Formula, Space group, Case, Functional, Surface formation energy [J/m2]
V₄Si₂CN, P-3m1, (0001) surface, ML-r²SCAN, 2.59
MgCdSeS, R3m, (11-20) surface, ML-r²SCAN, 0.46
AgBI₄, P-42c, (103) surface, ML-r²SCAN, 0.07
PtCo₃Be₂, P6/mmm, (11-21) surface, ML-GGA-PBEsol, 2.57
Sr3S, I-4, (100) surface, ML-r²SCAN, 0.40
MoNOF₇, P-1, (10-1) surface, ML-r2SCAN+rVV10, 0.17
Gd2Cu, P-3m1, (01-11) surface, ML-r²SCAN, 0.93
Cu₆Te₃P₂S, P3m1, (10-13) surface, ML-r²SCAN, 0.26
RbGd₂CuO₄, Cmcm, (130) surface, ML-r²SCAN, 0.71
Nb7Sn2Te5PdSe, C2/m, (40-1) surface, ML-r²SCAN, 0.54
TaVNi₇Pt₇, Fm-3m, (111) surface, ML-r²SCAN, 2.00
Sr₂OCl₂, Ibam, (010) surface, ML-r²SCAN, 0.33
TlBC4N4, I41/a, (101) surface, ML-r2SCAN+rVV10, 0.19
Sc₅IrZn₄, P4/mmm, (001) surface, ML-r²SCAN, 1.50
Sr₂La₂Cr₃WO₁₂, C2/m, (010) surface, ML-r²SCAN, 1.46
Th4S5, I4/m, (101) surface, ML-r²SCAN, 0.88